# Machine-learning estimates for real and hypothetical materials (not calculations)

With ML-GGA-PBEsol, we obtain for Pd12Si3Sb [#229] a formation energy of -0.50 eV per atom.
Calculations on a-Zr0.42Y0.32Al0.26O1.71 with ML-r²SCAN (remark: a learned potential made the glass) yield a total dielectric constant (electronic + ionic) of 18.5.
With ML-r2SCAN+rVV10 with HSE06 band edges, we obtain for VN (100)/1L MoTe2 (remark: this method failed a lab check) an n-type SBH of 0.30 eV.
Calculations on Ca3GaTi2Si3O14F [#2] with ML-r²SCAN yield a compression modulus of 134 GPa.
With ML-r2SCAN+rVV10, we obtain for CuS2 (100) on SiS2 (100), coincidence cell 3 (remark: this method failed a lab check) an ideal work of separation (W_sep) of 0.20 J/m2.
With ML-r2SCAN+rVV10, we obtain for P63mc ZnO(11-20) on Pnnm RuP2(010) (remark: this method failed a lab check) an ideal work of separation (W_sep) of 1.50 J/m2.
Calculations on a-SiCaYOxNy (Si:Ca:Y = 50:32:18, O:N = 78:22) with ML-r2SCAN+rVV10 (remark: a learned potential made the glass) yield a mass density (ρ) of 3.32 g/cm³.
With ML-r2SCAN with HSE06 band edges, we obtain for ScCo on SiGe(110) (remark: this method failed a lab check) an n-type SBH of 0.46 eV.
Calculations on the (101) surface of In3SiF7 [Cm] (from the bulk band edges) with ML-r2SCAN+rVV10 yield an ionisation energy of 5.46 eV.
Calculations on Zn(0001) on BeO(10−10) (wurtzite structure) with ML-r2SCAN+rVV10 (remark: this method failed a lab check) yield a separation work of 0.42 J/m2.
Calculations on a-NbOxNy (O:N = 57:43) with ML-r2SCAN+rVV10 (remark: a learned potential made the glass) yield a mass density (ρ) of 4.95 g/cm³.
Calculations on Ca0.6Si0.4O1.4/1L MoS2 with ML-r2SCAN with hybrid band edges (remark: a learned potential made the glass; this method failed a lab check) yield an electron injection barrier of 3.49 eV.
Calculations on the (010) surface plane of As2Te9 [#15] (from the bulk band edges) with ML-HSE yield an ionisation energy of 5.06 eV.
Calculations on Br at the Se position in LaBiCu2O2Se2 [#99] (in the growth that favours it most) with ML-r2SCAN with HSE06 band edges (remark: further charges may be stable) yield a formation energy with the Fermi level at midgap of 0.83 eV.
Calculations on a BaGeO3/KTaxNb1−xO3 (x = 0.75) heterostructure grown on CaTiO3(001) with an ML model of a dielectric-dependent hybrid with spin–orbit coupling (remark: this method failed a lab check) yield a conduction band offset (second layer relative to the first layer) of 1.28 eV.
Calculations on a-Ge0.44As0.18Se0.38 with ML-r2SCAN with HSE06's shift (remark: a learned potential made the glass; this method failed a lab check) yield a predicted optical band gap Eg from the Tauc plot of 0.75 eV.
With ML-r2SCAN+rVV10 with HSE06 band edges, we obtain for Te on the Bi site in Bi2TeSe2 [#160] (in the growth that favours it most) (remark: further charges may be stable) a formation energy with the Fermi level at midgap of 0.38 eV.
With ML-r2SCAN+rVV10, we obtain for magnesium zirconium phosphide (MgZr5P6) [#12] a G-modulus of 78 GPa.
With ML-r²SCAN, we obtain for strontium scandium selenide (SrSc4Se5) [#12] an unscreened plasma frequency of 3.41 eV.
With ML-r2SCAN with hybrid band edges, we obtain for Sm0.8Hf0.2O1.6/GaN (remark: a learned potential made the glass; this method failed a lab check; 4f levels left out) an electron injection barrier of 1.41 eV.
With ML-r2SCAN+rVV10, we obtain for a neutral Pr-site vacancy in rubidium praseodymium chloride (Rb2PrCl5) [#62] (Pr-rich) a formation energy E_f of 12.97 eV.
Calculations on Pt (001) in contact with ZrC (001) (rock salt type) with ML-r2SCAN+rVV10 (remark: this method failed a lab check) yield a separation work of 3.69 J/m2.
With ML-r²SCAN, we obtain for neodymium cobalt silicide (NdCoSi) [#129] a formation energy of -0.66 eV per atom.
With ML-r2SCAN+rVV10, we obtain for monolayer MoSi2N4 on Pt(100) an unrelaxed separation energy per unit area of 0.58 J/m2.